Estimates for ideal, clean interfaces

compound  theory  remark  interfacial work of separation [J/m²]
TiSi₂ (001) [Cmcm]/YbIn (110) [Pm3̄m] interface  ML-r2SCAN+rVV10  -  1.98
YMg (111) [Pm3̄m]/Ho (0001) [P6₃/mmc] interface  ML-r2SCAN+rVV10  -  2.19
V₃Ge (111) [Pm3̄n]/Nd₂O₂Se (0001) [P3̄m1] interface  ML-r2SCAN+rVV10  this method failed a lab check: work of separation  2.49
ZnSnF₆ (011̄2) [R3̄]/Cu₃VSe₄ (110) [P4̄3m] interface  ML-r2SCAN+rVV10  -  0.45
Sm₂O₂Se (011̄1) [P3̄m1]/CuAlO₂ (011̄2) [R3̄m] interface  ML-r2SCAN+rVV10  -  0.82
Pa-3 RuTe2(110) on P-3m1 Tm2O2S(0001)  ML-r2SCAN+rVV10  -  0.56
LaSe (100) [Fm3̄m]/Fe₃O₄ (111) [Fd3̄m] interface  ML-r2SCAN+rVV10  -  2.21
P63/mmc Re(0001) on F-43m ZnTe(111)B  ML-r2SCAN+rVV10  this method failed a lab check: work of separation  2.16